These calculated values have been blurred a little, so none is exact.

If approximate hybrid DFT (HSE06) is used for the $\mathrm{V_{Zn}}$–$\mathrm{Al_{Zn}}$ pair in zinc blende ZnSe (F$\bar{4}$3m, cubic), the resulting binding energy (positive if they attract) (between neutral defects) is about 2.28 eV.
Approximate hybrid DFT (HSE06) predicts the binding energy (positive if they attract) (between neutral defects) for the $\mathrm{H_{i}}$–$\mathrm{C_{N}}$ pair in h-boron nitride to be about 4.56 eV.
The binding energy (positive if they attract) (between neutral defects) obtained with approximate hybrid DFT (HSE06) for the $\mathrm{H_{i}}$–$\mathrm{O_{N}}$ pair in beta-silicon nitride (remark: the host may rearrange around O_N–H_i(0); the host may rearrange around O_N(0)) is about 4.15 eV.
Density functional theory with approximate hybrid DFT (HSE06) puts the binding energy (positive if they attract) (between neutral defects) for the $\mathrm{Sn_{In}}$–$\mathrm{Sn_{Ga}}$ pair in monoclinic IGZO (P2/m, monoclinic, ordered mixed crystal) at -0.42 eV.
The value we adopt for the approximate hybrid DFT (HSE06) binding energy (positive if they attract) (between neutral defects) of Zn on Ga's site next to a vacancy of Ga in zinc-blende GaAs (F-43m) (remark: Zn_Ga–v_Ga(0) can rearrange into a lower defect; the host may rearrange around Zn_Ga–v_Ga(0); Zn_Ga–v_Ga can rearrange into a lower defect; v_Ga can rearrange into a lower defect) is about 0.5 eV.
For the $\mathrm{Sr_{Hf}}$–$\mathrm{N_{O}}$ pair in monoclinic hafnium oxide (P2$_{1}$/c, monoclinic) (remark: N_O–Sr_Hf(0) has rearranged away from the named sites; the host may rearrange around N_O–Sr_Hf(0); the host may rearrange around Sr_Hf(0)), approximate hybrid DFT (HSE06) gives the binding energy (positive if they attract) (between neutral defects) as 2.7 eV.
[approximate hybrid DFT (HSE06)] The binding energy (positive if they attract) (between neutral defects) for the $\mathrm{Si_{As}}$–$\mathrm{B_{Ga}}$ pair in zinc blende gallium arsenide (remark: B_Ga–Si_As(-1) can rearrange into a lower defect) is -0.2 eV.
Density functional theory with approximate hybrid DFT (HSE06) puts the binding energy (positive if they attract) (between neutral defects) for the $\mathrm{F_{O}}$–$\mathrm{Al_{Ti}}$ pair in anatase titanium dioxide at about 2.81 eV.
Going by approximate hybrid DFT (HSE06), the binding energy (positive if they attract) (between neutral defects) for the $\mathrm{H_{i}}$–$\mathrm{Ga_{Mg}}$ pair in rock salt magnesium oxide should be about 2.64 eV.
Estimated binding energy (positive if they attract) (between neutral defects) for the $\mathrm{Ge_{Ga}}$–$\mathrm{Cd_{Ga}}$ pair in wurtzite gallium nitride (approximate hybrid DFT (HSE06)): 3.2 eV.
We consider the $\mathrm{V_{Zn}}$–$\mathrm{P_{Te}}$ pair in cubic zinc telluride (F$\bar{4}$3m, cubic) (remark: P_Te–v_Zn can rearrange into a lower defect), for which the approximate hybrid DFT (HSE06) binding energy (positive if they attract) (between neutral defects) is about 0.55 eV.
For a vacancy of O next to a vacancy of O in rutile TiO2 (P42/mnm) (remark: sensitive to the host's soft mode), the binding energy (positive if they attract) (between neutral defects) at the approximate hybrid DFT (HSE06) level of theory is about 0.49 eV.
At the approximate hybrid DFT (HSE06) level, the binding energy (positive if they attract) (between neutral defects) for Sb on Si's site next to a vacancy of Si in diamond cubic Si (Fd-3m) is about 2.4 eV.
